Learned estimates of DFT results for possibly hypothetical materials (not first-principles results):

- Re(0001)–KMgF3(110) interface: ML-r²SCAN+rVV10 (remark: this method failed a lab check) ideal work of separation (W_sep) 0.64 J/m²